Predictions of a model fitted to DFT for known or invented materials (not simulated directly)

Rb₂SeS₂ (Cmc2₁) by ML-r2SCAN+rVV10 → hole mass 3.09 m_e
(100)-oriented MnFe₄Al surface (Pmma) by ML-DFT-r2SCAN → surface energy 2.12 J/m2
KAl(SeO4)2 (C2/m) by ML-DFT-r2SCAN → electron effective mass 0.62 m_e
LaSm2Th4N7 (R-3m), neutral N vacancy, N-rich by ML-DFT-r2SCAN → formation energy 4.19 eV
Gd2MgO4 (P21/m) by ML-DFT-r2SCAN → electron effective mass 0.74 m_e
Ru solute in Ta at 750 K by ML-DFT-r2SCAN → free energy of segregation to grain boundaries -0.43 eV
(021)-oriented Ba₂Hg₅Sn₃ surface (Ibam) by ML-DFT-r2SCAN → work function 3.62 eV
NaCo₂F₆ (P312) by ML-r2SCAN+U → formation energy -2.38 eV/atom